These calculated values have been blurred a little, so none is exact

Within approximate HSE06, C on O's site next to F on O's site in α-Al2O3 (R-3c) (remark: C_O–F_O(+4) may not be converged) is found to have an E(4+/3+) - E_VBM of 1.8 eV.

An O substitutional on N in h-boron nitride (P6_3/mmc) was studied in approximate HSE06, where its E(0/−) - E_VBM equals 5.13 eV.

A C substitutional on O complexed with H in an interstitial position in monoclinic hafnium oxide (P2_1/c) was studied in approximate HSE06, where its E(3+/+) - E_VBM equals 2.33 eV.

A Ge substitutional on Si complexed with a C interstitial in 4H-silicon carbide was studied in approximate HSE06, where its E(+/0) - E_VBM equals 1.66 eV.

Within approximate HSE06, a Sb substitutional on Si complexed with a Ge monovacancy in zinc blende Si0.5Ge0.5 (F-43m) (compositionally ordered alloy) (remark: Sb_Si–v_Ge(-1) can rearrange into a lower defect; Sb_Si–v_Ge(-2) can rearrange into a lower defect; Sb_Si–v_Ge can rearrange into a lower defect) is found to have an E(−/2−) - E_VBM of 1.03 eV.

Within approximate HSE06, Cl on O's site next to Ge on Zr's site in monoclinic ZrO2 (P21/c) (remark: Cl_O–Ge_Zr(+5) may not be converged; the host may rearrange around Cl_O–Ge_Zr(+5)) is found to have an E(5+/+) - E_VBM of 0.44 eV.

Within approximate HSE06, a N substitutional on Se complexed with a N substitutional on Se in zinc selenide (remark: the host may rearrange around N_Se–N_Se(+2)) is found to have an E(3+/2+) - E_VBM of 0.81 eV.

A Ga substitutional complexed with a S substitutional in silicon was studied in approximate HSE06, where its E(+/0) - E_VBM equals 1.03 eV.

Within approximate HSE06, a Zr substitutional on Sc complexed with a Sc monovacancy in cubic scandium oxide (remark: the host may rearrange around Zr_Sc–v_Sc(+2); the host may rearrange around Zr_Sc–v_Sc(+1)) is found to have an E(2+/+) - E_VBM of 1.06 eV.

A B substitutional on Be in bromellite (beryllium oxide) was studied in approximate HSE06 (remark: B_Be(-4) can rearrange into a lower defect; B_Be(-4) may not be converged), where its E(3−/4−) - E_VBM equals 8.71 eV.

Within approximate HSE06, a N substitutional on O complexed with a Ga interstitial in monoclinic gallium oxide (remark: N_O–Ga_i(+4) may not be converged) is found to have an E(4+/2+) - E_VBM of 0.88 eV.

An As substitutional on N in aluminum nitride was studied in approximate HSE06 (remark: As_N can rearrange into a lower defect), where its E(3+/2+) - E_VBM equals 0.34 eV.

A C substitutional on O complexed with a Zr substitutional on In in bixbyite indium oxide (Ia-3) was studied in approximate HSE06 (remark: C_O–Zr_In(+2) has rearranged away from the named sites), where its E(2+/0) - E_VBM equals 2.41 eV.

Within approximate HSE06, an aluminum–oxygen divacancy in rhombohedral lanthanum aluminate (R-3c) (remark: the host may rearrange around v_Al–v_O(+2); the host may rearrange around v_Al–v_O(+1)) is found to have an E(2+/+) - E_VBM of 0.94 eV.

A Si substitutional on Hf in ordered Hf0.5Zr0.5O2 (Pc) (compositionally ordered alloy) was studied in approximate HSE06 (remark: some electrons of Si_Hf(-2) may be the host's own), where its E(−/2−) - E_VBM equals 4.62 eV.